# Estimates from a network trained on simulations for real and hypothetical materials

When cubic MnFe₃B₁₂ in Pm3̄m is calculated with ML-r2SCAN meta-GGA, the resistivity ρ at 300 K is 40.6 μΩ·cm.
We ran ML-PBEsol+SOC on BaCa2La in P4/mmm and found that its resistivity ρ at 300 K is 83 μΩ·cm.
When La8Ge3Sb3TeS in P4/nmm is calculated with ML-DFT (PBEsol), the resistivity ρ at 300 K is 49 μΩ·cm.
When monoclinic RhVSe₄ in Cm is calculated with ML-r2SCAN meta-GGA, the resistivity ρ at 300 K is 128 μΩ·cm.
We ran ML-r2SCAN meta-GGA on Sc4Ir2Si in R-3m and found that its resistivity ρ at 300 K is 56 μΩ·cm.
When tetragonal Hf₄Si₃AsBe₄ in P4̄2m is calculated with ML-DFT (PBEsol), the resistivity ρ at 300 K is 16.7 μΩ·cm.
We ran ML-r2SCAN meta-GGA on Ba6GaBi7 in P-31m and found that its resistivity ρ at 300 K is 129 μΩ·cm.
We ran ML-r2SCAN meta-GGA on monoclinic HfZr₂Si₄B₂ in C2/c and found that its resistivity ρ at 300 K is 19.1 μΩ·cm.